{"compound": "amorphous 81Al₂O₃–19La₂O₃ (mol%)", "method": "ML-r2SCAN+rVV10", "remark": "a learned potential made the glass", "density ρ [g/cm³]": 3.94}
{"compound": "a-Zr₃₂Se₃₉Te₂₉", "method": "ML-r2SCAN+rVV10", "remark": "a learned potential made the glass", "density ρ [g/cm³]": 5.30}
{"compound": "amorphous Ge20Ta23Se57", "method": "ML-r2SCAN+rVV10", "remark": "a learned potential made the glass", "density ρ [g/cm³]": 6.55}
{"compound": "amorphous 35.4Ga₂O₃–46.2SnO₂–18.5Al₂O₃ (mol%)", "method": "ML-r2SCAN+rVV10", "remark": "a learned potential made the glass", "density ρ [g/cm³]": 5.36}
{"compound": "a-Ge₂₃Al₃₃Te₄₄", "method": "ML-r2SCAN+rVV10", "remark": "a learned potential made the glass", "density ρ [g/cm³]": 4.76}
{"compound": "amorphous Ge9P10Se52S29", "method": "ML-r2SCAN+rVV10", "remark": "a learned potential made the glass", "density ρ [g/cm³]": 3.41}
{"compound": "amorphous 69.3HfO₂–24.2Al₂O₃–6.5Ta₂O₅ (mol%)", "method": "ML-r2SCAN+rVV10", "remark": "a learned potential made the glass", "density ρ [g/cm³]": 7.52}
{"compound": "amorphous Al78Si14B8 oxynitride with 15% N", "method": "ML-r2SCAN+rVV10", "remark": "a learned potential made the glass", "density ρ [g/cm³]": 2.98}
{"compound": "a-In₁₁S₈₉", "method": "ML-r2SCAN+rVV10", "remark": "a learned potential made the glass", "density ρ [g/cm³]": 2.57}
{"compound": "amorphous 37In₂O₃–38.4SiO₂–13.7SnO₂–11ZnO (mol%)", "method": "ML-r2SCAN+rVV10", "remark": "a learned potential made the glass", "density ρ [g/cm³]": 5.51}
{"compound": "amorphous Ge74Zn26 oxide", "method": "ML-r2SCAN+rVV10", "remark": "a learned potential made the glass", "density ρ [g/cm³]": 4.32}
{"compound": "amorphous Si75B17Y8 oxynitride with 64% N", "method": "ML-r2SCAN+rVV10", "remark": "a learned potential made the glass", "density ρ [g/cm³]": 2.94}
{"compound": "amorphous In57Zn36Sn7 oxide", "method": "ML-r2SCAN+rVV10", "remark": "a learned potential made the glass", "density ρ [g/cm³]": 6.52}
{"compound": "amorphous 68Al₂O₃–32Nb₂O₅ (mol%)", "method": "ML-r2SCAN+rVV10", "remark": "a learned potential made the glass", "density ρ [g/cm³]": 3.87}
{"compound": "amorphous Hf51Si31Au18 oxide", "method": "ML-r2SCAN+rVV10", "remark": "a learned potential made the glass", "density ρ [g/cm³]": 7.09}
{"compound": "a-Pb₀.₅₁Hf₀.₃₈Ca₀.₁₁O₀.₈₂₄N₀.₃₇", "method": "ML-r2SCAN+rVV10", "remark": "a learned potential made the glass", "density ρ [g/cm³]": 8.24}
{"compound": "amorphous W41Al28Ni11Mo20", "method": "ML-DFT-r2SCAN", "remark": "a learned potential made the glass", "density ρ [g/cm³]": 11.93}
{"compound": "a-WO₁.₄₆₉N₁.₀₂₁", "method": "ML-r2SCAN+rVV10", "remark": "a learned potential made the glass", "density ρ [g/cm³]": 7.74}
{"compound": "amorphous 36.9Al₂O₃–24.3La₂O₃–18.9B₂O₃–19.8TeO₂ (mol%)", "method": "ML-r2SCAN+rVV10", "remark": "a learned potential made the glass", "density ρ [g/cm³]": 4.42}
{"compound": "amorphous 81.7SiO₂–11.2Li₂O–7.1P₂O₅ (mol%)", "method": "ML-r2SCAN+rVV10", "remark": "a learned potential made the glass", "density ρ [g/cm³]": 2.28}
{"compound": "amorphous 91WO₃–9SiO₂ (mol%)", "method": "ML-r2SCAN+rVV10", "remark": "a learned potential made the glass", "density ρ [g/cm³]": 5.11}
{"compound": "amorphous Sb41Sn29Se30", "method": "ML-r2SCAN+rVV10", "remark": "a learned potential made the glass", "density ρ [g/cm³]": 5.88}
{"compound": "a-Ge₁₉Si₃₃S₄₈", "method": "ML-r2SCAN+rVV10", "remark": "a learned potential made the glass", "density ρ [g/cm³]": 2.51}
{"compound": "amorphous 90BaO–10ZnO (mol%)", "method": "ML-r2SCAN+rVV10", "remark": "a learned potential made the glass", "density ρ [g/cm³]": 5.54}
{"compound": "amorphous 77.5SiO₂–9.8Y₂O₃–5.8Al₂O₃–6.9MgO (mol%)", "method": "ML-r2SCAN+rVV10", "remark": "a learned potential made the glass", "density ρ [g/cm³]": 2.93}
{"compound": "amorphous 50.9La₂O₃–34.3Ta₂O₅–14.8HfO₂ (mol%)", "method": "ML-r2SCAN+rVV10", "remark": "a learned potential made the glass", "density ρ [g/cm³]": 7.24}
{"compound": "amorphous Ir52B25P23 oxide", "method": "ML-r2SCAN+rVV10", "remark": "a learned potential made the glass", "density ρ [g/cm³]": 5.58}
{"compound": "a-Si₃₃Te₅₄Se₁₃", "method": "ML-r2SCAN+rVV10", "remark": "a learned potential made the glass", "density ρ [g/cm³]": 4.16}
{"compound": "amorphous Si69Zn24Ca7 oxide", "method": "ML-r2SCAN+rVV10", "remark": "a learned potential made the glass", "density ρ [g/cm³]": 2.84}
{"compound": "amorphous Co93W7", "method": "ML-DFT-r2SCAN", "remark": "a learned potential made the glass", "density ρ [g/cm³]": 9.97}
{"compound": "amorphous 57ZnO–22SnO₂–21HfO₂ (mol%)", "method": "ML-r2SCAN+rVV10", "remark": "a learned potential made the glass", "density ρ [g/cm³]": 6.90}
{"compound": "a-As₅₂Se₄₈", "method": "ML-r2SCAN+rVV10", "remark": "a learned potential made the glass", "density ρ [g/cm³]": 4.46}